Estimates, from a fitted model

ML-estimated rigidity modulus [GPa]
AgCoSrO<sub>4</sub> 37.1
Mn<sub>2.43</sub>Fe<sub>0.47</sub>Ca<sub>0.048</sub>Sr<sub>0.072</sub>Al<sub>1.98</sub>Si<sub>3</sub>O<sub>12</sub> 97
C2/c C0.3Hf0.7Cl4 6.2
XeO2 11.4
Ag<sub>4</sub>C<sub>60</sub> 84
MnIr3 172
BaCsAs<sub>3</sub>O<sub>9</sub> 26.2
Na5I2N 12.6
Al<sub>0.76</sub>Ni<sub>0.04</sub>Co<sub>6.32</sub>Ta<sub>0.88</sub> 88
TaGe6Co6 105
Al6As 36.2
Ce<sub>5</sub>B<sub>2</sub>C<sub>5</sub> 49.4
Cu2SiO4 54
Ti0.7Zr0.3O2 85
Y<sub>4</sub>Si<sub>3</sub> 46.9
chlorine monoxide 4.23
BaCsF3 16.1
Ba3TiRuO7 54
TbMn<sub>0.95</sub>Ga<sub>0.05</sub>O<sub>3</sub> 71
C0.99N0.01 435
CdBeGe<sub>0.49</sub>Sn<sub>0.5</sub>Bi<sub>0.01</sub> (Fm-3m, #225) 38.0
TaCr 84
BaGe<sub>3</sub>Te<sub>4</sub> 17.4
La<sub>2</sub>NbTaO<sub>8</sub> 59
Tm<sub>4</sub>Si<sub>4</sub>Sb<sub>2</sub>O<sub>17</sub> 59
MgC<sub>4</sub>F<sub>6</sub> (P-1, #2) 10.9
Hf4AlS3 69
PtCr0.37Al1.63 83
Al<sub>3</sub>Sr<sub>3</sub>N<sub>5</sub> 56
Mg<sub>2.4</sub>Ba<sub>0.6</sub>Sb<sub>1.4925</sub>As<sub>0.4975</sub>Se<sub>0.01</sub> (P-3m1, #164) 24.5
FeN<sub>3</sub> 41.8
NiYbSi<sub>2</sub> 61